B18H13Br (space group P-1, No. 2)
functional: ML-r2SCAN+rVV10
predicted least direct gap: 3.95 eV

NaNd2NSe2 (space group P-3m1, No. 164)
functional: ML-DFT-HSE06
remark: 4f levels left out
predicted least direct gap: 2.22 eV

SrCoRuF8 (space group P-1, No. 2)
functional: ML-DFT-r2SCAN
predicted least direct gap: 0.61 eV

MnPdTaO6 (space group Pc, No. 7)
functional: ML-DFT-HSE06
predicted least direct gap: 1.56 eV

ZnAlPS (space group Pmm2, No. 25)
functional: ML-DFT-HSE06
predicted least direct gap: 2.77 eV

MgSnSb3Te6As3 (space group P21, No. 4)
functional: ML-r2SCAN+rVV10
predicted least direct gap: 0.60 eV

SbNbO5 (space group P2221)
functional: ML-DFT-HSE06
predicted least direct gap: 4.19 eV

K2RbTl3Cl6 (space group C2/m)
functional: ML-r2SCAN+rVV10
predicted least direct gap: 4.07 eV

LaRe2(SO4)4 (space group C2/m, No. 12)
functional: ML-DFT-HSE06
predicted least direct gap: 2.85 eV

Fr3Mg2NpS6 (space group C2/m, No. 12)
functional: ML-DFT-HSE06
predicted least direct gap: 1.92 eV

Ba2HgS3 (space group Pnma, No. 62)
functional: ML-r2SCAN+rVV10
predicted least direct gap: 1.89 eV

C14H21PO (space group P21)
functional: ML-r2SCAN+rVV10
predicted least direct gap: 3.91 eV

MgZrS3 (space group Fddd)
functional: ML-r2SCAN+rVV10
predicted least direct gap: 1.48 eV

K3Gd(PO4)2 (space group P21/m, No. 11)
functional: ML-DFT-r2SCAN
predicted least direct gap: 4.72 eV

Y8Zn3CoS4O24 (space group P21/c)
functional: ML-DFT-HSE06
predicted least direct gap: 3.77 eV

Na3Fe2Br9 (space group P63/mmc)
functional: ML-DFT-HSE06
predicted least direct gap: 2.30 eV

LuTaO4 (space group P2/c, No. 13)
functional: ML-DFT-r2SCAN
predicted least direct gap: 4.87 eV

Ba8Cd7Ge7Te28Se (space group Ama2)
functional: ML-DFT-HSE06
predicted least direct gap: 1.35 eV

RbAlO2 (space group R-3m)
functional: ML-DFT-HSE06
predicted least direct gap: 5.26 eV

Ba4In3B2Se11 (space group C2/m, No. 12)
functional: ML-DFT-HSE06
predicted least direct gap: 1.49 eV

Hg2GeO4 (space group Ama2)
functional: ML-r2SCAN+rVV10
predicted least direct gap: 1.15 eV

La3As2S9 (space group I4, No. 79)
functional: ML-r2SCAN+rVV10
predicted least direct gap: 1.46 eV

Ag2HgSnSeS3 (space group Cm, No. 8)
functional: ML-DFT-HSE06
predicted least direct gap: 0.79 eV

Ag2MnInCl7 (space group Imm2, No. 44)
functional: ML-DFT-r2SCAN
predicted least direct gap: 2.05 eV